| formula | space group | case | theory | ionisation energy [eV] |
|---|---|---|---|---|
| tetragonal Ag3 As1 O4 | I-42m, No. 121 | (001) slab, from the bulk band edges | ML-HSE | 6.6 |